These calculated values have been blurred a little, so none is exact

| compound | space group | system | method | remark | result |
|---|---|---|---|---|---|
| wurtzite AlN | P63mc | substitutional scandium on the aluminum sublattice paired with zirconium substituting for aluminum | approximate HSE06 | - | binding energy (positive if they attract) (between neutral defects) 0.73 eV |
| 4H-SiC | P63mc | interstitial O atom adjacent to a single Si atom replacing C | approximate HSE06 | - | binding energy (positive if they attract) (Si_C(+1) + O_i(+1) → Si_C–O_i(+2)) 2.25 eV |
| TiO2 | - | Fe interstitial [+3], anatase, unpaired electrons: 5 | approximate r2SCAN | - | activation energy for migration (in all three dimensions) 0.95 eV |
| β-Ga2O3 | - | Hf atom occupying a Ga site paired with a missing O atom | approximate HSE06 | Hf_Ga–v_O(+3) has rearranged away from the named sites | defect-pair binding energy for Hf_Ga(+1) + v_O(+2) → Hf_Ga–v_O(+3) -0.56 eV |
| hexagonal La2O3 | P-3m1 | Sr_La-H_i complex | approximate HSE06 | - | pair binding energy (Sr_La(-1) + H_i(-1) → Sr_La–H_i(-2)) 0.24 eV |
| Sc2O3 | Ia-3 | interstitial Ni atoms, q = +2, bixbyite, unpaired electrons: 2 | approximate r2SCAN | - | kinetic barrier to long-range diffusion (in all three dimensions) 1.35 eV |
| alpha-quartz SiO2 | - | P occupying one Si site directly beside B substituting for Si | approximate HSE06 | - | fixed-charge binding energy for B_Si(-1) + P_Si(+1) → B_Si–P_Si(0) 1.06 eV |
| silicon | - | V_Si-Li_i complex | approximate HSE06 | the atom fills the vacancy | -1/-2 ionization level above the VBM 0.7 eV |